According to ML-r²SCAN+rVV10 with HSE06 band edges, an Al-on-S antisite in Sr6Y3Mn2Al7Se4S19 in C2/m, no. 12 (remark: further charges may be stable) has a transition level above valence band (0/-1) of 2.2 eV. According to ML-r²SCAN+rVV10, the cadmium(0001)–1L tin monosulfide interface has a unrelaxed work of separation of 0.5 J/m². At the ML-r²SCAN+rVV10 level, a-Nb2O5-ZrO2-La2O3 (molar ratio 36.8:49.6:13.5) (remark: a learned potential made the glass) shows a Young's modulus of 93 GPa. At the ML-r²SCAN+U level, the (110) surface of BaPbCr2O5 in P4/nmm, no. 129 (from the bulk band edges) shows an ionization potential of 4.2 eV. According to ML-r²SCAN+rVV10 with HSE06 band edges, titanium dioxide (100) [P4_2/mnm] contacted by VTc(100) [Pm-3m] (remark: this method failed a lab check) has an electron barrier of 0.5 eV. According to ML-r²SCAN+rVV10 with HSE06 band edges, Ag on Cd's site in AgCd2YS4 in I-42m (remark: further charges may be stable) has a transition level above valence band (0/-1) of 0.7 eV. At the ML-DFT (r2SCAN) level, the (103) surface of MgZnS2 in I-42d shows a surface energy of 0.7 J/m². At the ML-DFT (r2SCAN) level, Ga3Al4 in Pm, no. 6 shows an energy of formation of 0.1 eV per atom.